# Approximate values from a learned model for real and hypothetical materials (not first-principles results)

Hf32 N32 O15 in P1, no. 1, carriers: electrons
functional: ML-HSE06 with spin-orbit coupling where it matters, over all directions
electron effective mass: 1.4 electron masses